Q: What does ML-r2SCAN give for La6Al10Zn5Cr3 (#38)?
A: The Young's modulus is 115 GPa.

Q: What does ML-r2SCAN give for Zn2GeSiN4 (Pmn21)?
A: The Young's modulus is 284 GPa.

Q: What does ML-r2SCAN give for Hf7C5Sn4 (#20)?
A: The Young's modulus is 215 GPa.

Task: estimate the ML-r2SCAN result for Hg3Pb (#63).
Answer: Young's modulus 17.1 GPa

Q: What does ML-r2SCAN give for Sr4CaMg5 (P4/mmm)?
A: The Young's modulus is 32.8 GPa.

Q: What does ML-r2SCAN give for Fe15IrPt56 (#162)?
A: The Young's modulus is 229 GPa.

Task: estimate the ML-r2SCAN result for ReMnGe2 (#146).
Answer: Young's modulus 189 GPa

Task: estimate the ML-PBEsol result for ZnRh2O4 (Fd-3m).
Answer: Young's modulus 162 GPa

Q: What does ML-r2SCAN+rVV10 give for KRb3Sc8F28 (#2)?
A: The Young's modulus is 72 GPa.

Task: estimate the ML-PBEsol result for Sc7ZrAs8 (Fm-3m).
Answer: Young's modulus 158 GPa

Q: What does ML-r2SCAN+U give for ReTcAg2Sb2O8 (#2)?
A: The Young's modulus is 85 GPa.

Task: estimate the ML-r2SCAN+rVV10 result for TlSb3O6 (P-1).
Answer: Young's modulus 36.5 GPa